According to ML-HSE06 + spin-orbit coupling, In0.625Al0.375As0.25P0.75/In0.8125Al0.0625Ga0.125As0.25P0.75 on Al0.9375Ga0.0625P(001) (remark: this method failed a lab check) has a hole barrier from the first layer into the second layer of -0.22 eV.

According to ML-HSE06 + spin-orbit coupling, the GaSb–In0.5625Ga0.4375As0.75Sb0.25 heterointerface, (001) orientation, at the in-plane lattice constant of InP (remark: this method failed a lab check) has a hole barrier from the first layer into the second layer of 0.50 eV.

At the ML-HSE06 + spin-orbit coupling level, the In0.375Al0.0625Ga0.5625As–GaAs1−xSbx (x = 0.5625) heterointerface, (001) orientation, at the in-plane lattice constant of Al0.625Ga0.375Sb (remark: this method failed a lab check) shows a hole barrier from the first layer into the second layer of -0.27 eV.

According to ML-HSE06 + spin-orbit coupling, the InxGa1−xAs (x = 0.125)–Ge heterointerface, (001) orientation, at the in-plane lattice constant of Si (remark: this method failed a lab check) has a hole barrier from the first layer into the second layer of -0.52 eV.

According to ML-HSE06 + spin-orbit coupling, the ZnxCd1−xTe (x = 0.5)–GaAs1−xSbx (x = 0.9375) heterointerface, (001) orientation, at the in-plane lattice constant of InP (remark: this method failed a lab check) has a hole barrier from the first layer into the second layer of -0.63 eV.

According to ML-HSE06 + spin-orbit coupling, the HgxZn1−xS (x = 0.5625)–Al0.25Ga0.75As0.375P0.625 heterointerface, (110) orientation, at the in-plane lattice constant of GaAs (remark: this method failed a lab check) has a hole barrier from the first layer into the second layer of -0.64 eV.

At the ML-HSE06 + spin-orbit coupling level, the Al0.375Ga0.625P0.5Sb0.5–MgS heterointerface, (110) orientation, at the in-plane lattice constant of GaAs0.34P0.66 (remark: this method failed a lab check) shows a hole barrier from the first layer into the second layer of 2.54 eV.

According to ML-HSE06 + spin-orbit coupling, the In0.875Ga0.125As0.4375P0.5625–GaAs1−xPx (x = 0.1875) heterointerface, (001) orientation, at the in-plane lattice constant of GaAs (remark: this method failed a lab check) has a hole barrier from the first layer into the second layer of 0.04 eV.

According to ML-HSE06 + spin-orbit coupling, the GaAs1−xPx (x = 0.625)–GaP heterointerface, (001) orientation, at the in-plane lattice constant of GaAs (remark: this method failed a lab check) has a hole barrier from the first layer into the second layer of 0.11 eV.

According to ML-HSE06 + spin-orbit coupling, the AlxGa1−xAs (x = 0.1875)–Si1−xGex (x = 0.6875) heterointerface, (001) orientation, at the in-plane lattice constant of Si0.25Ge0.75 (remark: this method failed a lab check) has a hole barrier from the first layer into the second layer of -0.39 eV.

According to ML-HSE06 + spin-orbit coupling, the In0.375Al0.625As0.375Sb0.625–AlxGa1−xSb (x = 0.8125) heterointerface, (001) orientation, at the in-plane lattice constant of AlSb (remark: this method failed a lab check) has a hole barrier from the first layer into the second layer of -0.06 eV.

At the ML-HSE06 + spin-orbit coupling level, the Ge–In0.375Al0.25Ga0.375As0.5625P0.4375 heterointerface, (001) orientation, at the in-plane lattice constant of Si (remark: this method failed a lab check) shows a hole barrier from the first layer into the second layer of 0.82 eV.